Machine-learning estimates, not calculations

Calculations on LiI (110) (Fm-3m) with a Pt (110) (Fm-3m) overlayer with ML-estimated r2SCAN+rVV10 (remark: this method failed a lab check: work of separation) yield an ideal work of separation (W_sep) of 1.17 J/m².
Calculations on InNbO4 (110) (P2/c) with a NdZn (110) (Pm-3m) overlayer with ML-estimated r2SCAN+rVV10 (remark: this method failed a lab check: work of separation) yield an ideal work of separation (W_sep) of 2.39 J/m².
With ML-estimated r2SCAN+rVV10, we obtain for Zr (0001)/Na2O (111) (antifluorite type) (remark: this method failed a lab check: a work of adhesion's change between two substrates) a separation work of 0.7 J/m².
Calculations on BaSiO3 (001) (P2_12_12_1) with a ScPO4 (110) (I4_1/amd) overlayer with ML-estimated r2SCAN+rVV10 yield an ideal work of separation (W_sep) of 0.7 J/m².
Calculations on ZrIr3 (100) (Pm-3m) with a Ti2O (01-11) (P-3m1) overlayer with ML-estimated r2SCAN+rVV10 yield an ideal work of separation (W_sep) of 5.28 J/m².
With ML-estimated r2SCAN+rVV10, we obtain for PrOBr (001) (P4/nmm) with a ZnSe (110) (F-43m) overlayer an ideal work of separation (W_sep) of 0.22 J/m².
With ML-estimated r2SCAN+rVV10, we obtain for Mg (10-11) (P6_3/mmc) with a ScSi (001) (Cmcm) overlayer an ideal work of separation (W_sep) of 1.43 J/m².
Calculations on NiB (110) (Cmcm) with a TiGe2 (111) (Fddd) overlayer with ML-estimated r2SCAN+rVV10 yield an ideal work of separation (W_sep) of 3.06 J/m².